Every entry in this file is a machine-learned estimate of what the listed functional would return, not a calculated or measured result. Some random noise has been added.

This section concerns the Bi(0001)/CoSi2(111) (fluorite structure) stack with 6.6e14 B atoms per square centimetre between the layers (remark: not checked against measurements), whose relaxed work of separation (impurity left on the energetically preferred surface) in ML-predicted r2SCAN is 0.29 J/m2.
Checked the ML-predicted r2SCAN+rVV10 interfacial work of separation (both surfaces relaxed, impurity retained by the one that binds it more strongly) for Ba(110) in contact with Ta2C(01-11) (anti-CdI2 structure) across an interface containing 2.9e14 atoms/cm² of B (remark: this method has passed no lab check, and failed one on pairs that react) and got 2.35 J/m2.
What does ML-predicted r2SCAN give for the work of separation of Cu(001) on valentinite-type Sb2O3(100) with a sheet density of 6.0e14 Cl atoms per cm² between them (remark: not checked against measurements)? 0.1 J/m2.
Note on Ir(111) in contact with CaWO4(001) (scheelite structure) across an interface containing B at 11.0 atoms per nm² (remark: not checked against measurements): film-substrate work of separation (including relaxation, with the impurity remaining on the surface where it is more stable) with ML-predicted r2SCAN is 1.07 J/m².
When Ni(001) on Pd-ended delafossite-type PdCoO2(0001) with H at an areal density of 12.5 nm^-2 trapped beneath the film (remark: this method has passed no lab check, and failed one on pairs that react) is treated with ML-predicted r2SCAN+rVV10, the relaxed separation work (lower of the values for leaving the impurity on the film or on the substrate) is 4.15 J/m2.
Turning to a film of Co(0001) on ThO2(111) (fluorite structure) with C impurities at 2.1e14 cm⁻² at the interface (remark: not checked against measurements), the ML-predicted r2SCAN relaxed work of separation amounts to 1.13 J/m2.
Next is AgMg(110) on Si-ended Ti3SiC2(0001) (312 MAX structure) with H at a dose of 2.2e14 cm^-2 between them (remark: this method has passed no lab check, and failed one on pairs that react), where ML-predicted r2SCAN+rVV10 puts the film-substrate work of separation (including relaxation, with the impurity remaining on the surface where it is more stable) at about 2.1 J/m2.
Note on an interface holding C at a coverage of 0.72 ML between Cr(110) and rock salt-type KCl(110) (remark: this method failed a lab check: a work of adhesion's change between two substrates): relaxed separation work (lower of the values for leaving the impurity on the film or on the substrate) with ML-predicted r2SCAN+rVV10 is about 0.5 J/m2.
Checked the ML-predicted r2SCAN relaxed separation energy per unit area for Sn(100)/V-ended 211 MAX-type V2AlC(0001) with an amount of Mn equivalent to 0.67 ML between film and substrate (remark: not checked against measurements) and got 3.1 J/m².
As for the Ag(001)/rock salt-type TiN(110) boundary decorated with 4.0e14 atoms/cm² of Mg (remark: not checked against measurements), the interfacial work of separation (both surfaces relaxed, impurity retained by the one that binds it more strongly) with ML-predicted r2SCAN comes out at 1.8 J/m2.
